barium selenide Ba$_{2}$Se$_{3}$ [No. 109], (100) facet
functional: an ML model of the study of adsorption in HSE06+D4 (starting from r2SCAN's structures)
adsorption energy of CO by HSE06+D4: -0.4 eV

amorphous Te$_{0.81}$Ti$_{0.11}$Se$_{0.08}$
functional: ML-r2SCAN with HSE06's shift
remark: a learned potential made the glass; this method failed a lab check
predicted Tauc gap: 0.6 eV

amorphous Te$_{0.51}$Se$_{0.28}$Sb$_{0.16}$As$_{0.05}$
functional: an ML model of a learned potential
density: 5.5 g/cm³

amorphous S$_{0.47}$Sb$_{0.25}$Ga$_{0.15}$As$_{0.13}$
functional: ML-r2SCAN+D3
remark: a learned potential made the glass
formation energy: -0.3 eV/atom

Ta2SnC [P63/mmc], (10-11) surface
functional: ML-DFT (r2SCAN)
work function: 4.0 eV

ZrRh$_{3}$ (110) (Pm-3m)/Zr$_{3}$GeO$_{8}$ (101) (I-42m)
functional: ML-r2SCAN+rVV10 with HSE06 band edges
remark: this method failed a lab check
electron barrier: 1.9 eV

amorphous Se$_{0.6}$Si$_{0.32}$Te$_{0.08}$
functional: ML-r2SCAN+rVV10
remark: a learned potential made the glass
density: 3.4 g/cm³

magnesium yttrium oxide MgY$_{2}$O$_{4}$ [No. 227]
functional: ML-DD-r2SCANH
predicted band gap: 6.9 eV

ZnAs$_{2}$ (100) (P2$_{1}$/c) on a Sb$_{2}$S$_{3}$ (101) (Pnma) substrate, coincidence cell 2
functional: ML-r2SCAN+rVV10
remark: this method failed a lab check
work of separation: 0.4 J/m²

LiCuIrSn [F-43m]
functional: ML-DFT (r2SCAN)
predicted band gap: 0.0 eV

(0001) intermetallic Ca$_{2}$Rh$_{3}$Cu surface [No. 166]
functional: an ML model of the study of adsorption in HSE06+D4 (starting from r2SCAN's structures)
adsorption energy of CO by HSE06+D4: -3.2 eV

MgCu$_{2}$NaS$_{2}$F$_{3}$ [No. 3]
functional: ML-hybrid DFT (HSE06)
predicted band gap: 0.6 eV

orthorhombic barium metagermanate, Pr replacing Ba, in the growth environment that most promotes this defect
functional: ML-r2SCAN with HSE06 band edges
remark: further charges may be stable
formation energy with Fermi level in mid gap: -0.5 eV

In$_{0.125}$Al$_{0.375}$Ga$_{0.5}$P/Al$_{0.5}$Ga$_{0.5}$As$_{0.0625}$P$_{0.9375}$ interface on GaP(001)
functional: ML-HSE06+SOC
remark: this method failed a lab check
hole barrier from the first layer into the second: 0.1 eV

1L GaTe contacted by IrO$_{2}$ (110)
functional: ML-r2SCAN+rVV10 with HSE06 band edges
remark: this method failed a lab check
electron barrier: 1.4 eV

lanthanum cobalt oxide La$_{4}$Co$_{3}$O$_{9}$ [No. 2], migration of the O vacancy, ion charge: -2, path: the easiest
functional: ML-HSE06 on a learned potential's paths
migration barrier: 0.5 eV

(131) intermetallic MgAgGa$_{2}$ surface [No. 63]
functional: ML-DFT (r2SCAN)
surface energy: 0.8 J/m²

lithium gallium aluminum oxide Li$_{3}$GaAl$_{2}$O$_{6}$ [No. 12], (001) facet
functional: ML-DFT (r2SCAN)
surface energy: 1.2 J/m²

Ca8Zn15Ga9Au6 [Immm]
functional: ML-DFT (r2SCAN)
energy of formation: -0.4 eV per atom

(100) NiGeS$_{3}$ surface [No. 12], from the bulk band edges
functional: ML-r2SCAN+rVV10
ionization potential: 6.0 eV

Zn$_{2}$Al$_{4}$TeSeO$_{6}$ [No. 31]
functional: ML-DFT (r2SCAN)
electronic permittivity: 3.9

Al$_{2}$O$_{3}$ (100) (C2/m) with a RbErS$_{2}$ (0001) (R-3m) overlayer
functional: ML-r2SCAN+rVV10 with HSE06 band edges
remark: 4f levels left out
valence offset (film less substrate): 5.3 eV

rubidium calcium chloride Rb$_{4}$CaCl$_{6}$ [No. 167]
functional: ML-r2SCAN+rVV10
shear modulus: 10 GPa

1L WS$_{2}$ contacted by Ta (110)
functional: ML-r2SCAN+rVV10
unrelaxed work of separation: 1.8 J/m²

monolayer MoSSe (Se side down) on Nb2CS2
functional: ML-r2SCAN+rVV10 with HSE06 band edges
remark: this method failed a lab check
electron barrier: 1.7 eV

Sr2ErNbO6 [Fm-3m]
functional: ML-DFT (r2SCAN)
hole mass: 2.0 m_e

1L HfSe$_{2}$ contacted by Y (0001)
functional: ML-r2SCAN+rVV10 with HSE06 band edges
remark: this method failed a lab check
electron barrier: 0.2 eV

1L BiOCl contacted by Pt$_{3}$Sn (111)
functional: ML-r2SCAN+rVV10 with HSE06 band edges
remark: this method failed a lab check
electron barrier: 0.3 eV

indium aluminum arsenide In$_{4}$AlAs$_{5}$ [No. 160]
functional: ML-r2SCAN+rVV10
hole mass: 0.5 m_e

amorphous Ta63As21N11La5 oxide
functional: ML-DFT (r2SCAN)
remark: a learned potential made the glass
static dielectric constant: 16

(100) Ge$_{6}$Mo$_{5}$W$_{2}$N$_{12}$ surface [No. 1]
functional: ML-DFT (r2SCAN)
surface energy: 1.2 J/m²

cesium dysprosium bismuth sulfide CsDyBi$_{2}$S$_{5}$ [No. 62], (001) facet
functional: ML-r2SCAN+rVV10
remark: 4f levels left out
ionization potential: 5.4 eV